Estimates for ideal, clean interfaces

| compound | method | remark | work of separation [J/m²] |
|---|---|---|---|
| I4/mcm CoSn2(100) on Cmcm Y3Ge4(001) | ML-estimated r2SCAN+rVV10 | - | 1.56 |
| cubic Nb3Sn(110) on α-V3S(110) | ML-estimated r2SCAN+rVV10 | - | 4.12 |
| P63/mmc Ti3AlC2(0001) on Pm-3m SrMg(111) | ML-estimated r2SCAN+rVV10 | - | 2.24 |
| cubic GaSb(110) on tetragonal ZnGeP2(110) | ML-estimated r2SCAN+rVV10 | - | 0.93 |
| orthorhombic Ta5B6(010) on tetragonal SnO(001) | ML-estimated r2SCAN+rVV10 | this method failed a lab check: work of separation | 1.39 |
| hexagonal Be(0001) on hexagonal TaB2(0001) | ML-estimated r2SCAN+rVV10 | - | 4.46 |
| orthorhombic CaAg(111) on TaN(10-10) (P-6m2) | ML-estimated r2SCAN+rVV10 | - | 1.79 |
| orthorhombic TiSi(001) on rhombohedral MoS2(0001) | ML-estimated r2SCAN+rVV10 | this method failed a lab check: work of separation | 0.68 |
| cubic ZrN(100) on monoclinic In2Ge2O7(010) | ML-estimated r2SCAN+rVV10 | this method failed a lab check: work of separation | 2.24 |
| cubic AuZn(110) on monoclinic Zn2V2O7(110) | ML-estimated r2SCAN+rVV10 | this method failed a lab check: work of separation | 0.83 |
| cubic Mo3Si(100) on trigonal MgBe2N2(0001) | ML-estimated r2SCAN+rVV10 | this method failed a lab check: work of separation | 1.46 |
| P63/mmc TaS2(0001) on R-3m Pt2Te3(0001) | ML-estimated r2SCAN+rVV10 | - | 0.38 |
| orthorhombic P(010) on tetragonal HgCdTe2(112) [zincblende (110)] | ML-estimated r2SCAN+rVV10 | - | 0.23 |
| orthorhombic CaAg(010) on hexagonal Hf5Al3N(0001) | ML-estimated r2SCAN+rVV10 | - | 1.87 |
| P63/mmc Tm(0001) on Pnma PtGe(101) | ML-estimated r2SCAN+rVV10 | - | 3.95 |
| Im-3m Fe(110) on C2/m Pt3Si(11-1) | ML-estimated r2SCAN+rVV10 | - | 4.3 |
| trigonal SnSe2(0001) on tetragonal ZnCN2(110) | ML-estimated r2SCAN+rVV10 | - | 0.28 |
| Fm-3m Ag(110) on Fm-3m RbCl(110) | ML-estimated r2SCAN+rVV10 | this method failed a lab check: work of separation | 0.39 |
| orthorhombic ZrSi(010) on trigonal Sm2O2S(01-11) | ML-estimated r2SCAN+rVV10 | this method failed a lab check: work of separation | 1.05 |
| B2 ThTe(110) on tetragonal CaO2(001) | ML-estimated r2SCAN+rVV10 | this method failed a lab check: work of separation | 5.81 |
| interface between Ag(001) and TiAl-terminated Ti3AlN(001) | ML-estimated r2SCAN+rVV10 | this method has passed no lab check, and failed one on pairs that react | 2.32 |
| I-42d AgInTe2(110) on Fm-3m CsH(110) | ML-estimated r2SCAN+rVV10 | - | 0.92 |
| orthorhombic SrSn(001) on hexagonal Tc(0001) | ML-estimated r2SCAN+rVV10 | - | 2.04 |
| hexagonal NiSb(10-11) on hexagonal NiAs(10-10) | ML-estimated r2SCAN+rVV10 | - | 2 |